Estimated by a model fitted to DFT

Crystal  Space group  Case  Method  Migration barrier [eV]
θ-Al₂O₃  C2/m, #12  vacancy-assisted diffusion of substitutional S on O sites, q = -2  ML-estimated DFT (r2SCAN)  4.5
polar orthorhombic HfO₂  Pca2₁, #29  interstitial Au diffusion, q = +1  estimated DFT (r2SCAN)  1.25
3C-SiC  F4̄3m, #216  vacancy-assisted diffusion of substitutional La on Si sites, q = +3  ML-DFT (r2SCAN)  5.94
CdTe  -  interstitial F diffusion, q = +1  ML-estimated DFT (r2SCAN)  0.92
ZnSe  -  interstitial Au diffusion, q = -1  ML-DFT (r2SCAN)  0.76
TiN  -  vacancy-assisted diffusion of substitutional Mn on N sites  ML-predicted DFT (r2SCAN)  3.53
InP  -  vacancy-assisted diffusion of substitutional I on P sites, q = +1  ML-hybrid DFT (HSE06)  2.58
GaSb  F-43m  Sr migration by the vacancy mechanism, zinc-blende, on Ga's site, paired with a vacancy of Ga, charge -4  ML-predicted hybrid DFT (HSE06)  2.3
ZnO  P63mc  Ge migration by the vacancy mechanism, wurtzite, on Zn's site, paired with a vacancy of Zn, charge -2  ML-DFT (r2SCAN)  1.38
rutile SnO₂  P4₂/mnm, #136  interstitial Pt diffusion, q = +4  estimated DFT (r2SCAN)  1.76
bulk 2H-WSe₂  P6₃/mmc, #194  interstitial Ga diffusion, q = +1  estimated DFT (r2SCAN)  1.41
ZrSiO4  I41/amd  Te migration by the interstitial mechanism, zircon-type, charge +2  surrogate DFT (r2SCAN)  0.97